## P63/mmc C(0001) on R3m BaTiO3(11-20)
ML-r2SCAN+rVV10 results
remark: this method failed a lab check
separation work: 0.29 J/m^2

## amorphous silicon magnesium yttrium oxide (Si0.59Mg0.31Y0.1O1.64)
ML-r²SCAN results
remark: a learned potential made the glass
estimated band gap including tail states: 4.49 eV

## hafnium niobium nitride (Hf2NbN) (space group P6_3/mmc), (0001) slab
ML-RPBE results
RPBE-calculated hydrogen adsorption energy ΔE_H*: -1.18 eV

## rubidium yttrium copper chloride (RbYCuCl5) (space group C2/c), (110) slab, from the bulk band edges
ML-HSE06 results
E_vac − E_VBM: 6.20 eV

## MoC(11-20)/SnO2(100) interface
ML-r2SCAN+rVV10 results
remark: this method failed a lab check
separation work: 2.79 J/m^2

## F1 O3 P1 Rb2 (space group Pnma)
ML-HSE06 results
electronic contribution to the dielectric constant: 2.18

## Ti-Al-Ga-W compound Ti3Al26Ga6W2 (space group Fdd2), neutral vacancy on the W sublattice, W-rich limit
ML-r²SCAN results
defect formation enthalpy ΔH_f: 2.04 eV

## amorphous tantalum hafnium tellurium oxide (Ta0.67Hf0.28Te0.05O2.335)
ML-r2SCAN+rVV10 results
remark: a learned potential made the glass
ΔE_form: -3.12 eV/atom

## amorphous Hf0.9Sr0.1O1.16N0.5 in contact with 4H-SiC
ML-r2SCAN with hybrid band edges results
remark: a learned potential made the glass; this method failed a lab check
conduction-edge offset (barrier for electrons): 0.21 eV

## zinc manganese iron oxide (ZnMnFe4O8) (space group F-43m), (111) slab, from the bulk band edges
ML-HSE06 results
E_vac − E_VBM: 5.35 eV

## Cu (space group Fm-3m), dilute Sc solute
ML-r²SCAN results
solution energy referenced to the solute's elemental chemical potential: 0.03 eV

## K(110) on a TiO2(110) (rutile structure) substrate
ML-r2SCAN+rVV10 results
remark: this method failed a lab check
ideal work of separation (W_sep): 1.50 J/m^2